Surrogate-model predictions

Q: What does estimated r2SCAN+rVV10 give for Cr2AlC(0001) on GaPO4(10-10) (remark: this method failed a lab check: work of separation)?
A: The work of separation is 1.4 J m⁻².

Q: What does estimated r2SCAN+rVV10 give for cubic ZrO2(111) on CaSc2O4(001)?
A: The work of separation is 1.9 J m⁻².

Task: estimate the estimated r2SCAN+rVV10 result for P-421c Pd4Se(001) on P63/mmc Mg(0001).
Answer: work of separation 3.4 J m⁻²

Task: estimate the estimated r2SCAN+rVV10 result for Fm-3m HfB12(100) on P-43m Cu3TaS4(110) (remark: this method failed a lab check: work of separation).
Answer: work of separation 1.2 J m⁻²

Q: What does estimated r2SCAN+rVV10 give for TiSi2(010) [Cmcm] on ZnAl2S4(100) (remark: this method failed a lab check: work of separation)?
A: The work of separation is 1.4 J m⁻².

Task: estimate the estimated r2SCAN+rVV10 result for V(110) on NbSb2(20-1).
Answer: work of separation 3.2 J m⁻²

Q: What does estimated r2SCAN+rVV10 give for HfTe5(010) on TiAl(001)?
A: The work of separation is 2.4 J m⁻².

Q: What does estimated r2SCAN+rVV10 give for the tetragonal zirconia-type HfO2(001)/Au(001) interface (remark: this method failed a lab check: a work of adhesion's change between two substrates)?
A: The work of separation is 0.7 J m⁻².

Task: estimate the estimated r2SCAN+rVV10 result for Fm-3m Ir(100) on I41/a BaWO4(101) (remark: this method failed a lab check: work of separation).
Answer: work of separation 0.7 J m⁻²

Task: estimate the estimated r2SCAN+rVV10 result for C2/m NbTe2(10-1) on I4/mcm Ir3Si(001).
Answer: work of separation 2 J m⁻²

Q: What does estimated r2SCAN+rVV10 give for Zr(10-10) on polar orthorhombic ZrO2(110) (remark: this method failed a lab check: work of separation)?
A: The work of separation is 3.2 J m⁻².

Task: estimate the estimated r2SCAN+rVV10 result for CoPt(101) on FePd(101).
Answer: work of separation 3.9 J m⁻²

Task: estimate the estimated r2SCAN+rVV10 result for rhombohedral Al2O3(0001) on RuGa2(001).
Answer: work of separation 1.5 J m⁻²

Task: estimate the estimated r2SCAN+rVV10 result for ZrNi3(10-10) on CoPt(100).
Answer: work of separation 4.3 J m⁻²

Q: What does estimated r2SCAN+rVV10 give for Al(100) on NiB(110)?
A: The work of separation is 3.3 J m⁻².

Q: What does estimated r2SCAN+rVV10 give for I-42d CaGeN2(001) on F-43m SiGe(110)?
A: The work of separation is 2.1 J m⁻².

Task: estimate the estimated r2SCAN+rVV10 result for Y(0001) on GaPO4(01−12) (berlinite structure) (remark: this method failed a lab check: a work of adhesion's change between two substrates).
Answer: work of separation 2.8 J m⁻²

Q: What does estimated r2SCAN+rVV10 give for Cmcm HfSi2(010) on P-421c Pd4S(001)?
A: The work of separation is 5 J m⁻².

Task: estimate the estimated r2SCAN+rVV10 result for TaNi2(112) on BaWO4(001) (remark: this method failed a lab check: work of separation).
Answer: work of separation 1.2 J m⁻²

Q: What does estimated r2SCAN+rVV10 give for Ba3SnO(100) on CuCl(100) (remark: this method failed a lab check: work of separation)?
A: The work of separation is 1.8 J m⁻².

Q: What does estimated r2SCAN+rVV10 give for the ScB2(10−11)/Al(111) interface (remark: this method has passed no lab check, and failed one on pairs that react)?
A: The work of separation is 2.3 J m⁻².

Q: What does estimated r2SCAN+rVV10 give for LaMg(100) on InGaP2(112) [zincblende (110)] (remark: this method failed a lab check: work of separation)?
A: The work of separation is 2.1 J m⁻².

Task: estimate the estimated r2SCAN+rVV10 result for ZnCN2(110) on CaMg2N2(10-11).
Answer: work of separation 1 J m⁻²

Q: What does estimated r2SCAN+rVV10 give for Ru(10-11) on HfSe3(10-1) (remark: this method failed a lab check: work of separation)?
A: The work of separation is 2.4 J m⁻².

Q: What does estimated r2SCAN+rVV10 give for RbNdS2(10-14) on NaCl(100)?
A: The work of separation is 0.4 J m⁻².

Q: What does estimated r2SCAN+rVV10 give for SiO2(101) [P4_12_12] on Sr2Ge(001)?
A: The work of separation is 2.7 J m⁻².

Task: estimate the estimated r2SCAN+rVV10 result for CoF2(101) on CaGeN2(101).
Answer: work of separation 1.7 J m⁻²

Q: What does estimated r2SCAN+rVV10 give for TiAl3(001) on YH2(110)?
A: The work of separation is 1.8 J m⁻².

Task: estimate the estimated r2SCAN+rVV10 result for P-3m1 PdTe2(0001) on Fm-3m Fe3Al(111).
Answer: work of separation 2.8 J m⁻²

Task: estimate the estimated r2SCAN+rVV10 result for F-43m LuNiSb(110) on Cmcm BaPdS2(110).
Answer: work of separation 1.7 J m⁻²

Q: What does estimated r2SCAN+rVV10 give for Sr2ZnN2(110) on MnTe(10-10)?
A: The work of separation is 0.6 J m⁻².

Q: What does estimated r2SCAN+rVV10 give for TaRu(111) on TiGa3(001)?
A: The work of separation is 4 J m⁻².